Rough figures, taken from calculations and perturbed at random

crystal, space group, case, method, remark, result
alpha-aluminum oxide, -, La_Al-H_i, approximate hybrid DFT (HSE06), -, "association energy ((La_Al–H_i)^{•} formed from La_Al^{×} + H_i^{•}, energy released on pairing) -0.14 eV"
HfZrO4, Pc, "Sr on Hf's site next to Sr on Hf's site, an ordered alloy", approximate hybrid DFT (HSE06), the host may rearrange around Sr_Hf–Sr_Hf(+1); a lower state of Sr_Hf–Sr_Hf(+1) may be missing; the host may rearrange around Sr_Hf(+1), "association energy ((Sr_Hf–Sr_Hf)^{•} formed from Sr_Hf^{×} + Sr_Hf^{•}, energy released on pairing) 0.96 eV"
monoclinic gallium(III) oxide, -, H_i-O_i, approximate hybrid DFT (HSE06), -, "association energy ((H_i–O_i)^{••} formed from H_i^{•} + O_i^{•}, energy released on pairing) -0.3 eV"
C, Fd-3m, Al on C's site next to B on C's site, approximate hybrid DFT (HSE06), -, "association energy ((Al_C–B_C)′′ formed from Al_C′ + B_C′, energy released on pairing) -2.21 eV"
monoclinic hafnia, -, Si_Hf-V_O, approximate hybrid DFT (HSE06), -, "association energy ((Si_Hf–V_O)^{×} formed from Si_Hf^{×} + V_O^{×}, energy released on pairing) 1.09 eV"
4H-silicon carbide, "P63mc, No. 186", Cl_C-O_i, approximate hybrid DFT (HSE06), -, "association energy ((Cl_C–O_i)^{•} formed from Cl_C^{•} + O_i^{×}, energy released on pairing) 3.5 eV"
tetragonal HfSiO4 (hafnium orthosilicate), "I41/amd, No. 141", N_O-V_O, approximate hybrid DFT (HSE06), -, "association energy ((N_O–V_O)^{•} formed from N_O′ + V_O^{••}, energy released on pairing) 1.33 eV"
rhombohedral LAO, "R-3c, No. 167", V_Al-V_O, approximate hybrid DFT (HSE06), -, "association energy ((V_Al–V_O)′′ formed from V_Al′′′ + V_O^{•}, energy released on pairing) 1.5 eV"
zinc-blende boron arsenide, -, As_B-Be_B, approximate hybrid DFT (HSE06), -, "association energy (neutral defects, energy released on pairing) 1.85 eV"
quartz (silicon dioxide), "P3221, No. 154", V_Si-H_i, approximate hybrid DFT (HSE06), v_Si–H_i(-3) may not be converged; the host may rearrange around v_Si(-2), "association energy ((V_Si–H_i)′′′ formed from V_Si′′ + H_i′, energy released on pairing) 6.26 eV"
diamond cubic silicon, "Fd-3m, No. 227", Zn_Si-F_i, approximate hybrid DFT (HSE06), -, "association energy ((Zn_Si–F_i)′ formed from Zn_Si′′ + F_i^{•}, energy released on pairing) 2.15 eV"
bixbyite In2O3, Ia-3, Zr on In's site next to interstitial H, approximate hybrid DFT (HSE06), -, "association energy (neutral defects, energy released on pairing) -0.08 eV"